Estimated by a model fitted to DFT

[ML-HSE06] C (Fd-3m), Au in interstitial configuration carrying total charge 0, diamond-cubic: migration barrier = 4.64 eV
[ML-r2SCAN] tetragonal ZrO2 (P42/nmc), vanadium diffusing interstitially, net charge +5: migration barrier = 2.42 eV
[ML-predicted r2SCAN] Si (Fd-3m), lutetium migration by the interstitial mechanism, diamond-cubic, charge +3: energy barrier for diffusion (excluding formation) = 1.44 eV
[surrogate r2SCAN] ZnS, substitutional As on the S sublattice diffusing with a S vacancy carrying total charge 0, zinc-blende: diffusion barrier = 2.24 eV